Machine-learning estimates, not calculations

| Formula | Theory | Remark | Work of separation [J/m²] |
|---|---|---|---|
| GdAlO3(001)/BaPdS2(010) stack | estimated r²SCAN+rVV10 | - | 0.7 |
| P63/mcm Ti5Si3(10-11) on Im-3m K(110) | estimated r²SCAN+rVV10 | - | 0.92 |
| Ti(10-10)/LiNbO3(11-20) stack | estimated r²SCAN+rVV10 | this method failed a lab check: work of separation | 3.81 |
| Im-3m Ta(110) on I4/mmm La2O2Te(103) | estimated r²SCAN+rVV10 | this method failed a lab check: work of separation | 1.68 |
| Pd(111)/Cs2SnCl6(110) stack | estimated r²SCAN+rVV10 | this method failed a lab check: work of separation | 0.45 |
| BaCO3(101)/Ga2AsP(001) [zincblende (100)] stack | estimated r²SCAN+rVV10 | - | 0.76 |
| Nb3Si(110)/AgCoO2(0001) stack | estimated r²SCAN+rVV10 | this method failed a lab check: work of separation | 2.77 |
| InNbO4(010)/TiS3(001) stack | estimated r²SCAN+rVV10 | - | 0.36 |
| Pt2B(0001)/CaH2(001) stack | estimated r²SCAN+rVV10 | this method failed a lab check: work of separation | 1.88 |
| Ca2Ga2O5(010)/Si2N2O(110) stack | estimated r²SCAN+rVV10 | - | 2.29 |
| Fm-3m ErAs(100) on Cmcm ZrSi2(010) | estimated r²SCAN+rVV10 | - | 2.05 |
| TiRe(100)/Pt(100) stack | estimated r²SCAN+rVV10 | - | 6.2 |